Predictions of a model fitted to DFT for real and hypothetical materials.

We ran ML-PBEsol+U on K₂Na₃TlO₄ (#58) and found that its refractive index n is 1.88.

We ran ML-r²SCAN on MnAuIr (#25) and found that its absolute spin polarisation at the Fermi level is 0.1 %.

We ran ML-r²SCAN on La₂AgAsS₅ (#9) and found that its predicted rate of change of the minimum vertical gap with the natural logarithm of volume is 1.65 eV.

We ran ML-HSE06 on Ni₂Co₄O₉ (#9) and found that its density is 6.14 g/cm³.